Estimated by a model fitted to DFT

When F on O's site next to interstitial C in HfO2 in Pca21 is calculated with ML-DFT-HSE06 (remark: shallow levels aren't counted), the E_c − ε(−/3−) is 0.7 eV.